At the ML-r2SCAN level, C5Nb5Ti in Cm shows a mean linear CTE at room temperature of 5 10⁻⁶/K.
According to ML-r2SCAN, quasi-harmonic to first order, Ge2MnTi2 in P4/mbm has an α_V/3 at room temperature (r2SCAN) of 12 10⁻⁶/K.
According to ML-r2SCAN, TaTi2NbCr3C6 in C2/m has a mean linear CTE at room temperature of 6 10⁻⁶/K.
According to ML-r2SCAN, quasi-harmonic to first order, Ir2NiP in Pnma has an α_V/3 at room temperature (r2SCAN) of 9 10⁻⁶/K.
At the ML-r2SCAN, quasi-harmonic to first order level, Al4B8Co15Ta5 in I4/mcm shows an α_V/3 at room temperature (r2SCAN) of 7 10⁻⁶/K.
According to ML-r2SCAN+rVV10, FeMnSe2 in I-42d has a mean linear CTE at room temperature of 5 10⁻⁶/K.
According to ML-r2SCAN, quasi-harmonic to first order, tetragonal CaSi2 has an α_V/3 at room temperature (r2SCAN) of 15 10⁻⁶/K.
According to ML-r2SCAN, quasi-harmonic to first order, GdB in Cmcm has an α_V/3 at room temperature (r2SCAN) of 10 10⁻⁶/K.
According to ML-r2SCAN+rVV10, quasi-harmonic to first order, BaY2ZnS5 in I4/mcm has an α_V/3 at room temperature (r2SCAN) of 14 10⁻⁶/K.
At the ML-r2SCAN level, SrFe3Co4 in Fd-3m shows a mean linear CTE at room temperature of 14 10⁻⁶/K.
At the ML-r2SCAN+rVV10 level, GeRb2Te4Zn in I-42m shows a mean linear CTE at room temperature of 21 10⁻⁶/K.
At the ML-r2SCAN level, AsCuGeS in R3m shows a mean linear CTE at room temperature of 9 10⁻⁶/K.